{"formula": "Rb7Zn7Fe3GaO3F27", "sg": "P3", "xc": "ML-r2SCAN", "bulk elastic modulus [GPa]": 60}
{"formula": "KCoPSe4·H2Se", "sg": "Pc", "xc": "ML-r2SCAN+U", "bulk elastic modulus [GPa]": 19}
{"formula": "Y5Th5Sb6C2", "sg": "P-3m1", "xc": "ML-r2SCAN", "bulk elastic modulus [GPa]": 81}
{"formula": "LaYZnSb4", "sg": "P-6m2", "xc": "ML-r2SCAN+rVV10", "bulk elastic modulus [GPa]": 61}
{"formula": "K2PuF6", "sg": "Immm", "xc": "ML-r2SCAN+U", "bulk elastic modulus [GPa]": 41}
{"formula": "Zr6BAs2", "sg": "P-62m", "xc": "ML-r2SCAN", "bulk elastic modulus [GPa]": 137}
{"formula": "Rb6Ni6Te2WAu2", "sg": "I4132", "xc": "ML-r2SCAN+rVV10", "bulk elastic modulus [GPa]": 32}
{"formula": "CaLaAg4Si4", "sg": "P4/mmm", "xc": "ML-r2SCAN", "bulk elastic modulus [GPa]": 91}
{"formula": "Ti4SnSb", "sg": "R3m", "xc": "ML-r2SCAN", "bulk elastic modulus [GPa]": 112}
{"formula": "RbCr5S8", "sg": "C2/m", "xc": "ML-r2SCAN", "bulk elastic modulus [GPa]": 62}
{"formula": "BaTa2Ca2", "sg": "Fddd", "xc": "ML-r2SCAN", "bulk elastic modulus [GPa]": 28}
{"formula": "La3Te2NO", "sg": "Pm", "xc": "ML-r2SCAN", "bulk elastic modulus [GPa]": 52}